Rough figures, taken from calculations and perturbed at random.

In approximate r²SCAN, the 3D migration barrier associated with aluminum hopping between interstitial positions in ordered zinc-blende SiGe (q = +1) (remark: At the highest saddle the closed shell isn't the lowest electronic state; If the spin changes on the way, to 2 unpaired electrons, the barrier in r2SCAN could be as low as 1.22 eV) is 0.90 eV.
Estimated interface segregation energy E_seg with respect to bulk Ge for Zn in place of Ge or Si at the interface of Si0.5Ge0.5 on Ge(001) (1.55×10¹⁴ per cm²) (remark: the alloy is an ordered stand-in) (approximate r²SCAN): about 0.1 eV.
Result for a titanium–silicon defect pair (TiZr–SiZr) in monoclinic ZrO2 (P21/c), approximate HSE06 level, donor ionization energy (0/+): about 3.90 eV.
As for sodium sulfide (110) [Fm-3m] on zirconia(11-1) [P21/c], the conduction-band edge of Na2S above that of ZrO2 with approximate r2SCAN+rVV10 with HSE06 band edges comes out at -0.1 eV.
With exchange and correlation described by approximate r2SCAN+rVV10 with HSE06 band edges, the conduction-band edge of Mo0.75W0.25S2 above that of WTe2 for a vertical MoxW1−xS2 (x = 0.75)/tungsten ditelluride heterostructure of monolayers is about -0.71 eV.
When chromium hopping between interstitial positions in bixbyite In2O3 (q = +3, unpaired electrons: 3) (remark: r2SCAN's barrier changed by -0.30 eV from the smaller supercell to the larger, so it may not be converged in the cell's size) is treated with approximate r²SCAN, the 3D migration barrier is 1.83 eV.
The approximate r²SCAN migration barrier ΔE_m in all three dimensions (upper limit) for diffusion of aluminum-site beryllium via aluminum vacancies in corundum Al2O3 (q = -4) (remark: The guest and the vacancy have formal charges of one sign, so they may repel, and be kept together only by the definition) is 2.04 eV.
For the As-for-Si substitution at plane 2, site 1 (4-fold coordinated by Si) in a-Ti0.33Si0.67-on-Si contact sample 1, the electron barrier height shift at the approximate r2SCAN (VASP, relaxed) level of theory is about -0.3 eV.
Our approximate r²SCAN estimate of the segregation energy from bulk Si0.5Ge0.5 for boron occupying Ge or Si lattice sites at the interface of Si0.5Ge0.5 on (111)-oriented silicon (1.95×10¹⁴ per cm²) (remark: the alloy is an ordered stand-in) is 0.04 eV.
Here the interface segregation energy E_seg with respect to bulk Ge for boron substituted for germanium or silicon at the interface of Ge grown on Si(111) (1.95×10¹⁴ per cm²) is given by approximate r²SCAN as 0.16 eV.
Result for 1L tungsten disulfide supported on 1T-TaS2 (remark: this method failed a lab check: a barrier's change between two contacts, against spectra), approximate r2SCAN+rVV10 with HSE06 band edges level, n-type barrier height: about 1.4 eV.
Entry for a nitrogen–indium defect pair (NO–InSn) in α-SnO (P4/nmm): approximate HSE06 pairing energy (neutral defects, > 0 is attractive) = 0.22 eV.
Here the pairing energy (neutral defects, > 0 is attractive) for a vacancy–chlorine defect pair (VW–ClS) in 2H-WS2 is given by approximate HSE06 as 3.00 eV.
In this work, the pairing energy (neutral defects, > 0 is attractive) for a silicon–sulfur defect pair (SiIn–SAs) in CuAu-I ordered InGaAs2 (an ordered alloy) at the approximate HSE06 level is about -0.9 eV.
Checked the approximate r2SCAN with HSE06 band edges p-type barrier height for N-terminated diamond(111) with a ScPd2Ga overlayer (remark: this method failed its lab check) and got about 4.5 eV.
